Estimated by a model fitted to DFT

α-CdP2(100) on top of 4H SiC(11-20) was studied in estimated r2SCAN+rVV10, where its work of separation equals 1.19 J/m². Within estimated r2SCAN+rVV10, MAX-phase Ti2GaN(10-10) on top of orthorhombic PtSi(101) is found to have a work of separation of 2.08 J/m². Within estimated r2SCAN+rVV10, orthorhombic LaInO3(100) on top of rhombohedral NaInSe2(11-20) is found to have a work of separation of 1.32 J/m². Pm-3m FeRh(110) on P3221 SiO2(10-11) was studied in estimated r2SCAN+rVV10 (remark: this method failed a lab check: work of separation), where its work of separation equals 2.08 J/m². cubic YH2(111) on top of trigonal BaMg2As2(0001) was studied in estimated r2SCAN+rVV10 (remark: this method failed a lab check: work of separation), where its work of separation equals 0.8 J/m². rhombohedral Ni3C(01-12) on top of cubic PbTe(110) was studied in estimated r2SCAN+rVV10 (remark: this method failed a lab check: work of separation), where its work of separation equals 1.96 J/m². C2/c GdNbO4(110) on P42/mmc PtS(101) was studied in estimated r2SCAN+rVV10, where its work of separation equals 0.91 J/m². Within estimated r2SCAN+rVV10, I4/mcm Ta2B(101) on P63/mmc Cd(0001) is found to have a work of separation of 2.42 J/m². Within estimated r2SCAN+rVV10, hexagonal Co(10-11) on top of orthorhombic W2C(010) is found to have a work of separation of 4.74 J/m². monoclinic YTaO4(010) on top of hexagonal CdS(10-10) was studied in estimated r2SCAN+rVV10, where its work of separation equals 0.61 J/m². C49 ZrSi2(010) on top of hexagonal WN(10-10) was studied in estimated r2SCAN+rVV10, where its work of separation equals 2.99 J/m². Within estimated r2SCAN+rVV10, trigonal Ho2O2Se(01-11) on top of orthorhombic LaGaO3(100) is found to have a work of separation of 1.18 J/m². cubic YB12(111) on top of fluorite ThO2(111) was studied in estimated r2SCAN+rVV10 (remark: this method failed a lab check: work of separation), where its work of separation equals 1.62 J/m². cubic Rb2Se(110) on top of tetragonal CdZnTe2(100) [zincblende (110)] was studied in estimated r2SCAN+rVV10, where its work of separation equals 0.51 J/m². Within estimated r2SCAN+rVV10, cubic LiBr(100) on top of cubic CdSe(100) is found to have a work of separation of 0.25 J/m². BeAl2O4(101) with an Os(0001) overlayer was studied in estimated r2SCAN+rVV10 (remark: this method failed a lab check: a work of adhesion's change between two substrates), where its work of separation equals 1.39 J/m². Sc(0001) on PbWO4(001) (scheelite structure) was studied in estimated r2SCAN+rVV10 (remark: this method failed a lab check: a work of adhesion's change between two substrates), where its work of separation equals 2.69 J/m². tetragonal Sn(110) on top of orthorhombic YCuS2(001) was studied in estimated r2SCAN+rVV10 (remark: this method failed a lab check: work of separation), where its work of separation equals 0.54 J/m². R-3m NiCl2(0001) on Fm-3m K2O(111) was studied in estimated r2SCAN+rVV10, where its work of separation equals 0.33 J/m². Within estimated r2SCAN+rVV10, tetragonal La2O2Te(101) on top of tetragonal PrOCl(001) is found to have a work of separation of 0.33 J/m². tetragonal HgCdTe2(001) [zincblende (100)] on top of tetragonal Sr4P2O(001) was studied in estimated r2SCAN+rVV10, where its work of separation equals 0.78 J/m². Within estimated r2SCAN+rVV10, CdF2(111) with a Co(0001) overlayer (remark: this method failed a lab check: a work of adhesion's change between two substrates) is found to have a work of separation of 0.85 J/m². Within estimated r2SCAN+rVV10, delafossite PtCoO2(0001) on top of monoclinic NbTe2(20-1) is found to have a work of separation of 2.68 J/m². Within estimated r2SCAN+rVV10, antiperovskite Ti3AlN(110) on top of hexagonal Cd(0001) is found to have a work of separation of 2.61 J/m².